Learned estimates of DFT results for known or invented materials (not first-principles results).

formula, method, density [g/cm³]
Si0.81Y0.19O1.033N0.581 glass, an ML model of a learned potential, 3.16
42.7Al2O3·39.1La2O3·18.2SiO2 glass, an ML model of a learned potential, 4.54
Ge20Sb12S68 glass, an ML model of a learned potential, 2.88
Ga19Ge8Te7Se66 glass, an ML model of a learned potential, 4.46
amorphous Ge8Si11Te81, an ML model of a learned potential, 5.13
amorphous Si60Ti40 oxynitride with 22% N, an ML model of a learned potential, 3.04
32.5Al2O3·46.4SiO2·21.2TiO2 glass, an ML model of a learned potential, 2.71
Ge69As10Sb21 glass, an ML model of a learned potential, 5.18